Task: estimate the ML-r2SCAN+rVV10 result for orthorhombic InGaN2(100) [wurtzite (11-20)] covered by tetragonal BaTiO3(100) (remark: this method failed a lab check).
Answer: W_sep 2.75 J m⁻²

Q: What does ML-r2SCAN+rVV10 give for TiO2(100) [P4_2/mnm] covered by hexagonal Zr(10-10), fit 2 (remark: this method failed a lab check)?
A: The W_sep is 2.82 J m⁻².

Task: estimate the ML-r2SCAN+rVV10 result for orthorhombic Al2TiO5(011) covered by cubic SrF2(111) (remark: this method failed a lab check).
Answer: W_sep 0.78 J m⁻²

Q: What does ML-r2SCAN+rVV10 give for R-3c Al2O3(0001) on I-43m Ca4Al6O13(100), fit 2 (remark: this method failed a lab check)?
A: The W_sep is 1.88 J m⁻².

Task: estimate the ML-r2SCAN+rVV10 result for wurtzite-derived Mg2PN3(100) covered by tetragonal BaSrTi2O6(110) [perovskite (100)] (remark: this method failed a lab check).
Answer: W_sep 2.60 J m⁻²

Q: What does ML-r2SCAN+rVV10 give for trigonal GaPO4(10-10) covered by bcc Li(111), fit 3 (remark: this method failed a lab check)?
A: The W_sep is 2.18 J m⁻².

Q: What does ML-r2SCAN+rVV10 give for R-3m Bi4Se3(0001) on F-43m AgI(111)B (remark: this method failed a lab check)?
A: The W_sep is 0.31 J m⁻².

Q: What does ML-r2SCAN+rVV10 give for I4/mmm TiAl3(001) on P63/mmc SrCuAs(11-20) (remark: this method failed a lab check)?
A: The W_sep is 1.97 J m⁻².

Task: estimate the ML-r2SCAN+rVV10 result for cubic ZnSe(100) covered by orthorhombic LaRh(010), fit 2 (remark: this method failed a lab check).
Answer: W_sep 1.72 J m⁻²

Q: What does ML-r2SCAN+rVV10 give for cubic InP(100) covered by pyroxene-type BiGaO3(100) (remark: this method failed a lab check)?
A: The W_sep is 1.20 J m⁻².

Task: estimate the ML-r2SCAN+rVV10 result for orthorhombic GeS(100) covered by tetragonal SrHCl(001) (remark: this method failed a lab check).
Answer: W_sep 0.26 J m⁻²

Q: What does ML-r2SCAN+rVV10 give for Cmce Ba2PdF6(100) on Fd-3m Si(110), fit 2 (remark: this method failed a lab check)?
A: The W_sep is 1.66 J m⁻².

Task: estimate the ML-r2SCAN+rVV10 result for Fm-3m NaCl(100) on F-43m InSb(110), fit 2 (remark: this method failed a lab check).
Answer: W_sep 0.17 J m⁻²

Task: estimate the ML-r2SCAN+rVV10 result for P6/mmm BaAg5(0001) on Pa-3 SrN2O6(111) (remark: this method failed a lab check).
Answer: W_sep 0.77 J m⁻²

Task: estimate the ML-r2SCAN+rVV10 result for orthorhombic LaYO3(100) covered by hexagonal YGa2(10-11) (remark: this method failed a lab check).
Answer: W_sep 1.40 J m⁻²

Q: What does ML-r2SCAN+rVV10 give for cubic ZnAl2O4(100) covered by rhombohedral B6As(0001) (remark: this method failed a lab check)?
A: The W_sep is 3.47 J m⁻².

Q: What does ML-r2SCAN+rVV10 give for tetragonal HfO2(001) covered by monoclinic Ni3Sn4(100) (remark: this method failed a lab check)?
A: The W_sep is 1.24 J m⁻².

Q: What does ML-r2SCAN+rVV10 give for orthorhombic Bi2GeO5(100) covered by trigonal Ni2In3(01-11) (remark: this method failed a lab check)?
A: The W_sep is 1.07 J m⁻².

Q: What does ML-r2SCAN+rVV10 give for Cmce P(010) on I41/a CaWO4(112), fit 3 (remark: this method failed a lab check)?
A: The W_sep is 0.32 J m⁻².

Q: What does ML-r2SCAN+rVV10 give for Fm-3m Pt(100) on Pm-3m RuAl(100) (remark: this method failed a lab check)?
A: The W_sep is 5.80 J m⁻².

Q: What does ML-r2SCAN+rVV10 give for F-43m NbFeSb(100) on R-3m GeSb2Te4(0001) (remark: this method failed a lab check)?
A: The W_sep is 1.59 J m⁻².

Q: What does ML-r2SCAN+rVV10 give for cubic ZnSe(110) covered by rhombohedral RbTmO2(10-14) (remark: this method failed a lab check)?
A: The W_sep is 0.58 J m⁻².

Q: What does ML-r2SCAN+rVV10 give for P4/mmm TiAl(101) on Pnma Sb2Se3(100) (remark: this method failed a lab check)?
A: The W_sep is 1.90 J m⁻².

Q: What does ML-r2SCAN+rVV10 give for orthorhombic RbO(001) covered by rhombohedral GeSb2Te4(0001) (remark: this method failed a lab check)?
A: The W_sep is 0.37 J m⁻².

Q: What does ML-r2SCAN+rVV10 give for I-42d ZnSiAs2(110) on Pbca ZnAs(001) (remark: this method failed a lab check)?
A: The W_sep is 0.90 J m⁻².

Task: estimate the ML-r2SCAN+rVV10 result for R-3m Bi2Se3(0001) on Pnma Ca2Si(100) (remark: this method failed a lab check).
Answer: W_sep 1.11 J m⁻²

Q: What does ML-r2SCAN+rVV10 give for rhombohedral FeBO3(0001) covered by rhombohedral Bi2Te2Se(0001) (remark: this method failed a lab check)?
A: The W_sep is 0.28 J m⁻².

Task: estimate the ML-r2SCAN+rVV10 result for α-CdP2(010) covered by bcc Li(100) (remark: this method failed a lab check).
Answer: W_sep 1.52 J m⁻²

Task: estimate the ML-r2SCAN+rVV10 result for P42/mnm SnO2(100) on Pnnm CrB4(100), fit 4 (remark: this method failed a lab check).
Answer: W_sep 3.36 J m⁻²

Task: estimate the ML-r2SCAN+rVV10 result for orthorhombic LaYO3(001) covered by orthorhombic RbO(001) (remark: this method failed a lab check).
Answer: W_sep 0.25 J m⁻²

Task: estimate the ML-r2SCAN+rVV10 result for C2/m TaTe2(20-1) on C2/c MgGeO3(11-1) (remark: this method failed a lab check).
Answer: W_sep 0.33 J m⁻²

Task: estimate the ML-r2SCAN+rVV10 result for cubic TiN(100) covered by cubic TiC(100), fit 2 (remark: this method failed a lab check).
Answer: W_sep 2.54 J m⁻²